crystal & space group & case & functional & remark & result \\
\hline
TaCs2Cl4F2 & No. 12 & - & ML-r2SCAN+rVV10 & - & estimated energy band gap 1.45 eV \\
GaSb/In0.4375Al0.5625As0.75Sb0.25 on In0.75Al0.25As(001) & - & - & ML-HSE06 with spin–orbit coupling & this method failed a lab check & electron barrier from the first layer into the second layer -0.25 eV \\
MgAg2SiSe4 & No. 121 & - & ML-r²SCAN & - & ion-clamped dielectric constant (r²SCAN) 6.27 \\
Al3InP4 & No. 215 & Al self-interstitial & ML-r2SCAN with HSE06 band edges & further charges may be stable & charge-state transition level (1+/0) referenced to the VBM 2.32 eV \\
Ca(001) on Li2SiO3(100) & - & - & ML-r2SCAN+rVV10 with HSE06 band edges & - & Φ_Bn 1.24 eV \\
Cr2LiK3O8 & No. 164 & - & ML-r²SCAN & - & total (electronic + ionic) dielectric constant 8.9 \\
Sc3PN & No. 63 & - & ML-r²SCAN & - & estimated energy band gap 0.00 eV \\
LaAlO3(0001) (R-3c) covered by TlInTe2(100) (I4/mcm) & - & - & ML-r2SCAN+rVV10 & this method failed a lab check & ideal work of separation 0.41 J/m² \\